crystal & functional & interfacial dipole shift [eV] \\
\hline
Fm-3m SnF3(110) on I-42d CuGaSe2(110) & ML-r2SCAN+rVV10 & 0.03 \\
orthorhombic CaAg (010)/hexagonal MnTe (0001) interface & ML-r2SCAN+rVV10 & -2.23 \\
I41md NbP(103) on P-3m1 HfS2(0001) & ML-r2SCAN+rVV10 & -0.29 \\
cubic PtAl (100)/cubic LaP (100) interface & ML-r2SCAN+rVV10 & 1.01 \\
cubic Ag (110)/orthorhombic GeS (100) interface & ML-r2SCAN+rVV10 & 0.09 \\
rhombohedral AgScO2 (0001)/tetragonal NiF2 (100) interface, lattice match 3 & ML-r2SCAN+rVV10 & -1.44 \\
F-43m ZnSe(110) on Pbam Bi2Al4O9(100) & ML-r2SCAN+rVV10 & 1.81 \\
rhombohedral Al2O3 (01-12)/orthorhombic Sr2Nb2O7 (010) interface & ML-r2SCAN+rVV10 & 1.21 \\
orthorhombic SrZrO3 (010)/tetragonal AgGaTe2 (110) interface & ML-r2SCAN+rVV10 & -1.22 \\
P-4m2 Si3Ge(110) [diamond structure (100)] on F-43m AlP(110) & ML-r2SCAN+rVV10 & 0.05 \\
cubic Ta3Al2C (100)/rhombohedral AlF3 (01-12) interface & ML-r2SCAN+rVV10 & -1.70 \\
cubic BN (110)/orthorhombic Ta3N5 (001) interface & ML-r2SCAN+rVV10 & 1.69 \\